## melt-quenched amorphous Si₁₆.₃Al₁₅.₂Sr₆.₅O₆₂
an ML model of a learned potential results
volumetric mass density: 2.9 g/cm³

## amorphous Mg36Si34Sc16Ti14 oxide
an ML model of a learned potential results
volumetric mass density: 3.0 g/cm³